Estimates for ideal, clean interfaces

According to ML-r²SCAN+rVV10, hexagonal praseodymium(0001) on tetragonal scandium phosphate (100) (remark: this method failed a lab check: work of separation) has a work of separation of 1.37 J/m2.

At the ML-r²SCAN+rVV10 level, face-centered cubic gold(111) on tetragonal BaCu2O2(112) (remark: this method failed a lab check: work of separation) shows a work of separation of 1.14 J/m2.

According to ML-r²SCAN+rVV10, hexagonal Mo2GaC(10-12) on tetragonal TaRu(101) has a work of separation of 4.42 J/m2.

According to ML-r²SCAN+rVV10, tetragonal silver gallium selenide (101) on marcasite-type osmium diantimonide (010) has a work of separation of 0.75 J/m2.

At the ML-r²SCAN+rVV10 level, Immm RbO(001) on Fd-3m ZnRh2O4(110) shows a work of separation of 1.12 J/m2.

At the ML-r²SCAN+rVV10 level, trigonal silver subfluoride (10-10) on cubic indium phosphide (110) (remark: this method failed a lab check: work of separation) shows a work of separation of 1.17 J/m2.

At the ML-r²SCAN+rVV10 level, hexagonal Ta5N6(0001) on hexagonal dysprosium(0001) shows a work of separation of 3.28 J/m2.

According to ML-r²SCAN+rVV10, rhombohedral RbSmO2(0001) on wurtzite-stannite copper zinc silicon sulfide (010) has a work of separation of 0.28 J/m2.

According to ML-r²SCAN+rVV10, cubic indium phosphide (100) on monoclinic bismuth diselenide (100) has a work of separation of 1.63 J/m2.

At the ML-r²SCAN+rVV10 level, I-43d Bi4Si3O12(110) on P-3m1 BaMg2P2(10-11) shows a work of separation of 0.91 J/m2.

At the ML-r²SCAN+rVV10 level, F-43m AlP(110) on F-43m YNiSb(110) shows a work of separation of 1.45 J/m2.

According to ML-r²SCAN+rVV10, MAX-phase Zr2InN(0001) on hexagonal SrCuAs(11-20) (remark: this method failed a lab check: work of separation) has a work of separation of 2.31 J/m2.

At the ML-r²SCAN+rVV10 level, L12 PaIr3(100) on rhombohedral molybdenum disulfide (0001) (remark: this method failed a lab check: work of separation) shows a work of separation of 1.62 J/m2.

According to ML-r²SCAN+rVV10, Be(0001) on CaWO4(001) (scheelite structure) (remark: this method failed a lab check: a work of adhesion's change between two substrates) has a work of separation of 0.46 J/m2.

At the ML-r²SCAN+rVV10 level, FeB-type titanium monoboride (001) on rock-salt nickel oxide (100) (remark: this method failed a lab check: work of separation) shows a work of separation of 2.79 J/m2.

At the ML-r²SCAN+rVV10 level, P63/mmc Os(10-11) on P63/mmc PdTe(10-10) shows a work of separation of 2.72 J/m2.